Formula & Method & Remark & Work of separation (WoS) [J/m²] \\
\hline
Fm-3m NbC(100) on Pa-3 CuS2(110) & ML-r2SCAN+rVV10 & this method failed a lab check & 1.32 \\
P-6m2 tungsten mononitride (10-10) on top of I4/mmm lanthanum oxytelluride (103), lattice match 2 & ML-r2SCAN+rVV10 & this method failed a lab check & 0.92 \\
P42/mnm SnO2(100) on Pm-3m ZrIr3(100) & ML-r2SCAN+rVV10 & this method failed a lab check & 3.31 \\
F-43m titanium cobalt antimonide (110) on top of Cmcm Hf3AlN(001) & ML-r2SCAN+rVV10 & this method failed a lab check & 3.23 \\
Pnma Ni2Si(101) on Im-3m Mo(110) & ML-r2SCAN+rVV10 & this method failed a lab check & 4.68 \\
R-3m Bi3Se4(0001) on Fm-3m Ag(100), fit 3 & ML-r2SCAN+rVV10 & this method failed a lab check & 0.97 \\
Pbam Ti9Se2(100) on Pnma BaH2(100) & ML-r2SCAN+rVV10 & this method failed a lab check & 1.66 \\
Fm-3m lithium chloride (100) on top of R-3m RbTbS2(10-14), lattice match 2 & ML-r2SCAN+rVV10 & this method failed a lab check & 0.40 \\
Pnma nickel germanide (001) on top of Pm-3m strontium titanate (110) & ML-r2SCAN+rVV10 & this method failed a lab check & 1.10 \\
Im-3m lithium(110) on top of P63/mmc cobalt(0001) & ML-r2SCAN+rVV10 & this method failed a lab check & 2.24 \\
I41md niobium arsenide (001) on top of P4/nmm Bi2OS2(001) & ML-r2SCAN+rVV10 & this method failed a lab check & 2.80 \\
P42/mnm magnesium fluoride (101) on top of P21/c xenon tetrafluoride (10-2) & ML-r2SCAN+rVV10 & this method failed a lab check & 0.52 \\
R-3m PtTe(0001) on top of F-43m indium phosphide (110) & ML-r2SCAN+rVV10 & this method failed a lab check & 0.40 \\
Cmcm VB(111) on Fm-3m CaO(100) & ML-r2SCAN+rVV10 & this method failed a lab check & 1.14 \\
Cmcm BaPd(010) on top of R-3c tellurium trioxide (0001) & ML-r2SCAN+rVV10 & this method failed a lab check & 3.67 \\
Pmc21 AlInN2(100) [wurtzite (11-20)] on top of P3221 silica(10-11), lattice match 2 & ML-r2SCAN+rVV10 & this method failed a lab check & 2.70 \\